Compound; Space group; Case; Method; Remark; Result
orthorhombic MgAl2Te4; Amm2; temperature: 300; ML-r2SCAN; -; mean lattice thermal conductivity with one isotope of each element at 300 K by the Boltzmann equation in r2SCAN 5.4 W/(m K)
Pt(111) coating on Y2O3(110) (bixbyite structure); -; -; ML-r2SCAN+rVV10 with HSE06 band edges; -; electron barrier 3.10 eV
Y2SnCu2; C2/c; -; ML-r2SCAN+rVV10; -; bulk modulus 82 GPa
orthorhombic BaRhIn3Sn; Pmma; -; ML-r2SCAN; -; shear modulus 29.9 GPa
In3AsSe6; P-1; F on Se's site; ML-r2SCAN+rVV10 with HSE06 band edges; further charges may be stable; transition level above valence band (0/-1) 1.15 eV
Sc3Ti/a-HfSiO4 stack; -; -; ML-r2SCAN; a learned potential made the glass; unrelaxed work of separation 3.68 J/m²
orthorhombic Tl6As2PtSe10; Pbam; -; ML-HSE06+SOC; -; mean electron mass 0.51 m_e
Sb(0001) coating on MgCO3(10−14) (calcite structure); -; -; ML-r2SCAN+rVV10 with HSE06 band edges; -; electron barrier 2.97 eV